Approximate values from a learned model for real and hypothetical materials.

With ML-r2SCAN+U, we obtain for a Cs2TiSiB2O8(111) slab (No. 216) a surface energy γ of 0.71 J/m².
With ML-r2SCAN, we obtain for PrLu2Sn6Cl3 (No. 123) (remark: 4f levels left out) a predicted band gap of 0.00 eV.
With ML-HSE06, we obtain for TlRuCl6 (C2/c) a predicted band gap of 1.43 eV.
Calculations on melt-quenched amorphous 51.7HfO2·33.3SrO·14.9La2O3 with ML-r2SCAN+rVV10 (remark: a learned potential made the glass) yield an E_form of -3.62 eV atom⁻¹.
Calculations on TmNiSb(110) on a Bi4Si3O12(110) substrate with ML-r2SCAN+rVV10 (remark: this method failed a lab check) yield a work of separation W_sep of 1.65 J/m².
With ML-HSE06, we obtain for K2LaSbTe2Se2 (P1) a high-frequency dielectric constant of 7.22.
Calculations on the V5Si3/GaSb(110) metal-semiconductor junction with ML-r2SCAN with HSE06 band edges (remark: this method failed a lab check) yield an n-type SBH of 0.29 eV.
Calculations on TiTa2Sn (No. 63) with ML-r2SCAN, quasi-harmonic to first order yield an average linear CTE at 300 K (r2SCAN) of 7.5 10⁻⁶/K.
Calculations on Sr8CaB2PbO15 (No. 13) with ML-r2SCAN yield a low-frequency dielectric constant of 15.0.
Calculations on Ag2GeF6 (P21/c) with ML-r2SCAN yield a CBM effective mass of 0.56 mₑ.
With ML-r2SCAN+rVV10, we obtain for amorphous Ge38As38S24 (remark: a learned potential made the glass) a ρ of 4.37 g/cm^3.
Calculations on Ga4Zr3O12 (No. 12) with ML-r2SCAN, quasi-harmonic to first order yield an average linear CTE at 300 K (r2SCAN) of 4.0 10⁻⁶/K.
Calculations on MgZrBi2 (No. 123) with ML-r2SCAN+rVV10 yield a bulk modulus K of 70 GPa.
With ML-r2SCAN, we obtain for LaZrSnSb (F-43m) a plasma energy of 2.34 eV.
With ML-r2SCAN, we obtain for MnAg2Au (No. 139) a plasma energy of 6.07 eV.
Calculations on CrAu8 (No. 139) with ML-r2SCAN (remark: without LO-TO splitting) yield a highest phonon wavenumber at q = 0 (without LO–TO splitting) of 173 cm^-1.
With ML-r2SCAN with hybrid band edges, we obtain for the 3C-SiC/a-BYO3 interface (remark: a learned potential made the glass; this method failed a lab check) a CBO (BYO3 minus 3C-SiC) of 3.27 eV.
Calculations on melt-quenched amorphous Sn20Ge6Se62S12 with ML-r2SCAN with HSE06's shift (remark: a learned potential made the glass; this method failed a lab check) yield a predicted Tauc band gap of 1.31 eV.
Calculations on P on Al's site in Al10Te3P6Se3 (Cmc21) with ML-HSE06 (remark: further charges may be stable) yield a (0/−1) acceptor level above the valence band of 1.67 eV.
With ML-r2SCAN, we obtain for melt-quenched amorphous 61Y2O3·25K2O·14P2O5 (remark: a learned potential made the glass) a zero-frequency dielectric constant of 13.4.
Calculations on the FeSn/Ge(111) metal-semiconductor junction with ML-r2SCAN yield an areal energy density of the interface of 1.21 J/m².
Calculations on SrScGa4 (No. 216) with ML-r2SCAN yield a plasma energy of 4.89 eV.
With ML-r2SCAN with HSE06 band edges, we obtain for a Sn_In center in Bi2In4S9 (No. 165) (in the growth regime where the defect forms most readily) (remark: further charges may be stable) a formation energy for E_F in the middle of the band gap of -0.08 eV.
Calculations on CoFe7Ge4O16 (No. 7) with ML-r2SCAN+U yield a formation energy from the elements of -1.65 eV atom⁻¹.
With an ML model of a learned potential, we obtain for melt-quenched amorphous Ge32Si9Se59 a ρ of 4.17 g/cm^3.
With ML-HSE06, we obtain for PuTeSe (No. 189) a predicted band gap of 0.00 eV.
With ML-r2SCAN+U on a learned potential's paths, we obtain for Co migration by the vacancy mechanism in Co2CaO4 (Pnma) (charge: 2, path: the easiest) a migration energy barrier of 2.22 eV.
With ML-HSE06 with spin–orbit coupling, we obtain for GaAs0.0625Sb0.9375/In0.0625Al0.9375Sb on GaAs(001) (remark: this method failed a lab check) a conduction band offset (In0.0625Al0.9375Sb relative to GaAs0.0625Sb0.9375) of -0.26 eV.
Calculations on amorphous W54La32Mg14 oxide with ML-r2SCAN with HSE06's shift (remark: a learned potential made the glass; this method failed a lab check) yield a predicted Tauc band gap of 4.44 eV.
With ML-r2SCAN, we obtain for LaTiAsO6 (No. 149) a high-frequency dielectric constant of 4.29.
Calculations on Dy2RhZn (Fm-3m) with ML-r2SCAN yield a r2SCAN plasma frequency of 5.19 eV.
Calculations on melt-quenched amorphous 77Al2O3·23Ta2O5 with ML-r2SCAN+rVV10 (remark: a learned potential made the glass) yield an elastic modulus of 142 GPa.